A machine-learned model estimated all of the following values to approximate the stated functional; they are not calculations or measurements. Some random noise has been added.

In the surrogate r2SCAN+rVV10 description of Pt(001) in contact with Sr-ended SrHfO3(101) (orthorhombic perovskite structure) across an interface containing 4.5e14 H atoms per square centimetre (remark: this method failed a lab check: a work of adhesion's change between two substrates), the work of separation after relaxation is 1.4 J/m².
Surrogate r2SCAN puts the relaxed work of adhesion for the Mo(110)/Mo-ended CuAl2-type Mo2B(001) interface after the addition of 1.5e15 P atoms per square centimetre (remark: not checked against measurements) at about 2.94 J/m2.
Our surrogate r2SCAN+rVV10 estimate of the interfacial work of separation (both surfaces relaxed, impurity retained by the one that binds it more strongly) for Re(0001) on Pb-ended PbTiO3(100) (tetragonal perovskite structure) with a sheet density of 1.1e15 O atoms per cm² trapped beneath the film (remark: this method failed a lab check: a work of adhesion's change between two substrates) is about 0.55 J/m2.
Evaluating the relaxed separation work (lower of the values for leaving the impurity on the film or on the substrate) for a layer of Bi(0001) on a substrate of ZrO2(-111) (baddeleyite structure) with Mg at an areal density of 5.3 nm^-2 sandwiched between them (remark: this method failed a lab check: a work of adhesion's change between two substrates) with surrogate r2SCAN+rVV10 gives 0.7 J/m².
Turning to the Pd(111)/ZrO2(111) (baddeleyite structure) junction incorporating 5.1e14 atoms/cm² of N (remark: not checked against measurements), the surrogate r2SCAN relaxed adhesion energy (work per area to split the interface, minimized over which surface keeps the impurity) amounts to about 0.5 J/m2.
The film-substrate work of separation (including relaxation, with the impurity remaining on the surface where it is more stable) obtained with surrogate r2SCAN+rVV10 for a film of W(110) on rutile-type IrO2(100) with Cr impurities at 7.1e14 cm⁻² at the interface (remark: this method has passed no lab check, and failed one on pairs that react) is 4.0 J/m².
Density functional theory with surrogate r2SCAN+rVV10 puts the interfacial work of separation for Ag(111) bonded to MgAl2O4(001) (spinel structure) with 3.1e14 atoms/cm² of O in between (remark: this method failed a lab check: a work of adhesion's change between two substrates) at 1.0 J/m2.
Note on Rh(111) deposited over C at a coverage of 0.60 ML on β-YF3-type YF3(010) (remark: not checked against measurements): relaxed work of adhesion with surrogate r2SCAN is about 0.05 J/m2.
As for Ce(111) bonded to Sr-ended SrHfO3(101) (orthorhombic perovskite structure) with 3.8e14 H atoms per square centimetre in between (remark: this method failed a lab check: a work of adhesion's change between two substrates), the relaxed work of separation (cost per unit area of detaching the film, with the impurity on the more favourable face) with surrogate r2SCAN+rVV10 comes out at about 1.36 J/m².
